Machine-learning estimates, not calculations

surrogate DFT-HSE06 gives a nearest-neighbor S_Si–Li_i pair in Si-I a complex binding energy (energy released on pairing) for (S_Si–Li_i)^{1+} from S_Si^{0} + Li_i^{1+} of 0.69 eV.

surrogate DFT-HSE06 predicts that a nearest-neighbor Be_Hf–N_O pair in monoclinic HfO2 has a complex binding energy (energy released on pairing) for (Be_Hf–N_O)^{1+} from Be_Hf^{1-} + N_O^{2+} of 3.74 eV.

ML-DFT-HSE06 gives Cd on C's site next to Sc on Si's site in 4H-SiC (space group P63mc) (remark: shallow levels aren't counted) a (1+/0) donor level above the valence band of 0.89 eV.

ML-estimated DFT-HSE06 predicts that a nearest-neighbor Cd_Ga–H_i pair in monoclinic Ga2O3 has a complex binding energy (energy released on pairing) for neutral defects of 3.96 eV.

ML-estimated DFT-HSE06 gives a nearest-neighbor Cl_O–H_i pair in B1 MgO a complex binding energy (energy released on pairing) for (Cl_O–H_i)^{0} from Cl_O^{1+} + H_i^{1-} of 0.79 eV.

ML-predicted DFT-r2SCAN predicts that vacancy-mediated Cl diffusion on the O sublattice in corundum Al2O3 (1- charge state) has a migration barrier of 5.28 eV.

ML-DFT-HSE06 predicts that Ca on Si's site next to interstitial Cu in alpha-quartz SiO2 (space group P3221) (remark: shallow levels aren't counted) has a (1−/3−) transition level below the conduction band of 0.34 eV.

ML-DFT-HSE06 gives a nearest-neighbor Ba_Zr–Mn_i pair in monoclinic O2Zr (space group P2_1/c, #14) (remark: shallow levels aren't counted) a (2−/3−) triple acceptor level above the valence band of 4.96 eV.

ML-predicted DFT-HSE06 predicts that Ti on Hf's site next to interstitial Mn in HfSiO4 (space group I41/amd) has a complex binding energy (energy released on pairing) for neutral defects of 1.99 eV.

estimated DFT-HSE06 predicts that a nearest-neighbor Fe_Ti–Zr_Ti pair in anatase O2Ti has a complex binding energy (energy released on pairing) for (Fe_Ti–Zr_Ti)^{1-} from Fe_Ti^{1-} + Zr_Ti^{0} of 0.02 eV.

surrogate DFT-HSE06 gives a nearest-neighbor Fe_Al–Sc_Al pair in wurtzite AlN (space group P6_3mc, #186) a complex binding energy (energy released on pairing) for (Fe_Al–Sc_Al)^{1-} from Fe_Al^{1-} + Sc_Al^{0} of 0.16 eV.

ML-DFT-r2SCAN gives migration of the Mn interstitial in zinc-blende SeZn (1+ charge state) a migration barrier of 0.46 eV.